ML estimates for materials that may not exist

With ML-r2SCAN+rVV10, we obtain for amorphous 53.8SiO2–29.2ZrO2–8.8Y2O3–8.2Ta2O5 (mol%) (remark: a learned potential made the glass) a mass per unit volume of 4.35 g/cm3.
With ML-r2SCAN+rVV10, we obtain for the (01-15) surface of rhombohedral ZnAlAsSe [R3m] an ionization energy of 5.60 eV.
Calculations on the Os (0001)/CoSi2 (111) interface with ML-r2SCAN+rVV10 (remark: this method failed a lab check) yield a reversible work per unit area to separate the interface into two free surfaces of 4.35 J/m2.
Calculations on the (100) surface of orthorhombic TaAg3 [Pmmn] with ML-DFT-r2SCAN yield a specific surface energy of 1.37 J/m2.
With ML-DFT-HSE06, we obtain for tetragonal HfZn4HgS7 [I-4] an estimated VBM–CBM gap of 2.92 eV.
Calculations on the neutral nitrogen vacancy (V_N) in orthorhombic N3Ir4 [Immm] (under nitrogen-rich conditions) with ML-DFT-r2SCAN yield a ΔEf of 0.40 eV.
Calculations on the TiC (100)–single-layer GaS interface with ML-r2SCAN+rVV10 with HSE06 band edges (remark: this method failed a lab check) yield an Ec − EF at the interface of 0.73 eV.
With ML-DFT-r2SCAN, we obtain for TiAl2 deposited on Si (111), with segregated W a specific interface energy γi of 0.83 J/m2.
Calculations on the neutral mercury vacancy (V_Hg) in tetragonal Cu2HgO4 [P42/mmc] (under mercury-rich conditions) with ML-r2SCAN+rVV10 yield a ΔEf of 3.45 eV.
With ML-r2SCAN+rVV10 with HSE06 band edges, we obtain for the CuAu (101)/MgF2 (110) interface an Ec − EF at the interface of 3.19 eV.
With ML-r2SCAN with HSE06 band edges, we obtain for interstitial In in In3AlP4 [P-43m] (remark: further charges may be stable) a trap level Et − Ev (1+/0) of 1.98 eV.
With ML-DFT-r2SCAN, we obtain for hexagonal Hf2Th12TaFe6 [P6/mmm] a rigidity modulus of 29.4 GPa.
Calculations on the (11-2) surface of monoclinic Ca3Ta2Ti4Ge2O20 [C2] with ML-DFT-r2SCAN yield an ionization energy of 6.92 eV.
With ML-DFT-r2SCAN, we obtain for triclinic C13H22N2O2 [P-1] a formation energy of -0.22 eV/atom.
Calculations on amorphous Fe73K22Nb5 with ML-DFT-r2SCAN (remark: a learned potential made the glass; the modulus is about 15% above a fully relaxed glass's) yield a Young's modulus of 45.2 GPa.
With ML-HSE06+D3, we obtain for Cs4Rb7CaIn7Br34 [Immm] an estimated VBM–CBM gap of 3.02 eV.
With ML-r2SCAN and r2SCAN+rVV10, we obtain for tetragonal AgCuInAlTe4 [I-4] a static k value of 11.4.
Calculations on the (0001) surface of SrCo4O8 [R-3m] with ML-RPBE yield a H adsorption energy (RPBE) of -0.70 eV.
Calculations on amorphous Ge65Te23S12 with ML-r2SCAN+rVV10 (remark: a learned potential made the glass) yield an energy of formation ΔEf of 0.07 eV/atom.
With ML-DFT-r2SCAN, we obtain for Sr2OsZn3Sn4 [P-4m2] a plasma energy of 4.08 eV.
With ML-r2SCAN+rVV10, we obtain for monolayer GaSe on Bi(0001) an ideal work of separation (unrelaxed) of 0.23 J/m2.
With ML-DFT-r2SCAN, we obtain for PdSn3 deposited on InP (110) a specific interface energy γi of 0.60 J/m2.
With ML-r2SCAN+rVV10, we obtain for P63/mmc Os(0001) on P-3m1 TiSe2(0001) (remark: this method failed a lab check) a work per unit area to separate the interface into two free surfaces of 1.55 J/m2.
With ML-r2SCAN+rVV10 with HSE06 band edges, we obtain for P42/mnm CoF2 (100) covered by I41md NbAs (001), lattice match 4 (remark: this method failed a lab check) an Ec − EF at the interface of 2.60 eV.